Machine-learning estimates, not calculations

Q: What does ML-predicted HSE06 give for the 1NN complex of the Cd-on-Zr substitution with Ta on the Zr sublattice in monoclinic ZrO2 (remark: shallow levels aren't counted)?
A: The charge transition level (+1/0) below the conduction band minimum is 4.25 eV.

Q: What does ML-predicted HSE06 give for the 1NN complex of substitutional Sn on the Al site with substitutional Zr on the Al site in α-Al2O3 in R-3c (remark: shallow levels aren't counted)?
A: The +2/0 level below the conduction band minimum is 3.3 eV.